{"formula": "Al3In4GaP8", "sg": "R32", "case": "P on Ga's site", "xc": "ML-DD-RSH-CAM", "remark": "further charges may be stable", "transition level above valence band (0/-1) [eV]": 1.9}
{"formula": "ScCu4Al8", "sg": "I4/mmm", "xc": "ML-r2SCAN", "bulk modulus [GPa]": 117}
{"formula": "Ge3Te2Se", "sg": "No. 156", "case": "antisite Ge on the Se sublattice", "xc": "ML-r2SCAN+rVV10 with HSE06 band edges", "remark": "further charges may be stable", "transition level above valence band (0/-1) [eV]": 0.0}
{"formula": "a-Ga-Ta-O (cation ratio Ga:Ta = 88:12)", "xc": "ML-r2SCAN", "remark": "a learned potential made the glass", "static dielectric constant": 12}
{"formula": "Sc2GeTe", "sg": "No. 63", "xc": "ML-r2SCAN", "shear modulus [GPa]": 42}
{"formula": "amorphous Ge43Zn31Si26 oxide", "xc": "ML-r2SCAN with HSE06's shift", "remark": "a learned potential made the glass; this method failed a lab check", "estimated Tauc gap [eV]": 4.1}
{"formula": "a-Si21.6Sc13.9Al3.1O47.3N14.1", "xc": "an ML model of a learned potential", "density [g/cm³]": 3.0}
{"formula": "Pd5AuAs", "sg": "No. 123", "case": "interchange of one Au atom and one Pd atom, charge: 0", "xc": "ML-r2SCAN", "energy to exchange two nearby atoms [eV]": 0.4}
{"formula": "dirubidium tetraborate (Rb2B4O7)", "sg": "No. 2", "xc": "ML-r2SCAN+rVV10", "bulk modulus [GPa]": 41}
{"formula": "CuBiMg2", "sg": "Cmcm", "xc": "ML-r2SCAN", "bulk modulus [GPa]": 48}
{"formula": "KAg3Cu4B8Te16", "sg": "No. 82", "xc": "ML-HSEsol", "formation energy [eV/atom]": 0.0}
{"formula": "Sr2SnSiC4", "sg": "I-4", "xc": "ML-r2SCAN", "remark": "without LO-TO splitting", "highest zone-center phonon [cm-1]": 1417}
{"formula": "1L-ZrSe3 supported on AuAl2(111)", "xc": "ML-r2SCAN+rVV10 with HSE06 band edges", "remark": "this method failed a lab check", "electron barrier [eV]": 0.3}
{"formula": "RbH(100) on NaH(100)", "xc": "ML-r2SCAN+rVV10 with HSE06 band edges", "valence offset (film less substrate) [eV]": 0.1}
{"formula": "1L-BiOI supported on TiTe2", "xc": "ML-r2SCAN+rVV10", "unrelaxed work of separation [J/m²]": 0.2}
{"formula": "Zr5Si3 contact to CdS(000-1)", "xc": "ML-r2SCAN", "interface energy [J/m²]": -0.8}
{"formula": "Se6ZnSn", "sg": "No. 25", "xc": "ML-r2SCAN", "shear modulus [GPa]": 14}
{"formula": "a-Si-Zr-Ca-O (cation ratio Si:Zr:Ca = 70:19:11)", "xc": "ML-r2SCAN+rVV10", "remark": "a learned potential made the glass", "Young's modulus [GPa]": 70}
{"formula": "Al0.125Ga0.875As–CdS heterointerface, strained to GaSb (001)", "xc": "ML-HSE06 + SOC", "remark": "this method failed a lab check", "electron barrier from the first layer into the second [eV]": 0.0}
{"formula": "a-Ta31.2O50.2N18.6", "xc": "ML-r2SCAN", "remark": "a learned potential made the glass", "static dielectric constant": 23}
{"formula": "bilayer of As2O3", "xc": "ML-r2SCAN+rVV10", "remark": "this method failed a lab check", "work of separation [J/m²]": 0.28}
{"formula": "BaRa2Sr6Te6S3", "sg": "P-1", "case": "(010) surface, from the bulk band edges", "xc": "ML-r2SCAN+rVV10", "ionization potential [eV]": 4.5}
{"formula": "Ca2Ce4W3Se17", "sg": "Imm2", "xc": "ML-r2SCAN+rVV10", "formation energy [eV/atom]": -1.4}
{"formula": "Cu2ZnTi2Nb2O12", "sg": "P1", "xc": "ML-r2SCAN+U", "bulk modulus [GPa]": 171}